{"formula": "1L-ZrNCl/HfSiS", "xc": "ML-r2SCAN+rVV10", "work per unit area to rigidly separate the interface [J m⁻²]": 0.24}
{"formula": "1L-PdSe2/Fe (100)", "xc": "ML-r2SCAN+rVV10", "work per unit area to rigidly separate the interface [J m⁻²]": 4.37}
{"formula": "1L-PbI2/RuAl (110)", "xc": "ML-r2SCAN+rVV10", "work per unit area to rigidly separate the interface [J m⁻²]": 1.23}
{"formula": "1L-BiOCl/Sn (100)", "xc": "ML-r2SCAN+rVV10", "work per unit area to rigidly separate the interface [J m⁻²]": 0.27}
{"formula": "monolayer PdS2 on Rh(100)", "xc": "ML-r2SCAN+rVV10", "work per unit area to rigidly separate the interface [J m⁻²]": 2.53}
{"formula": "1L-α-In2Se3 (tetrahedral In down)/RuO2 (110)", "xc": "ML-r2SCAN+rVV10", "work per unit area to rigidly separate the interface [J m⁻²]": 0.40}
{"formula": "1L-GeS/Ca2N", "xc": "ML-r2SCAN+rVV10", "work per unit area to rigidly separate the interface [J m⁻²]": 2.28}
{"formula": "1L-SnSe2/Ca2N", "xc": "ML-r2SCAN+rVV10", "work per unit area to rigidly separate the interface [J m⁻²]": 2.68}
{"formula": "1L-MoSi2N4/1T-TaS2", "xc": "ML-r2SCAN+rVV10", "work per unit area to rigidly separate the interface [J m⁻²]": 0.31}
{"formula": "monolayer antimonene on HfTe2", "xc": "ML-r2SCAN+rVV10", "work per unit area to rigidly separate the interface [J m⁻²]": 0.22}
{"formula": "monolayer phosphorene on Cd(0001)", "xc": "ML-r2SCAN+rVV10", "work per unit area to rigidly separate the interface [J m⁻²]": 0.54}
{"formula": "monolayer HfSe2 on Pt(100)", "xc": "ML-r2SCAN+rVV10", "work per unit area to rigidly separate the interface [J m⁻²]": 1.46}
{"formula": "1L-ZrNCl/PdTe2", "xc": "ML-r2SCAN+rVV10", "work per unit area to rigidly separate the interface [J m⁻²]": 0.20}
{"formula": "1L-Bi2Te3/ZrTe2", "xc": "ML-r2SCAN+rVV10", "work per unit area to rigidly separate the interface [J m⁻²]": 0.25}
{"formula": "1L-Bi2Te3/TiC (100)", "xc": "ML-r2SCAN+rVV10", "work per unit area to rigidly separate the interface [J m⁻²]": 0.43}
{"formula": "1L-GeS/Rh (111)", "xc": "ML-r2SCAN+rVV10", "work per unit area to rigidly separate the interface [J m⁻²]": 2.50}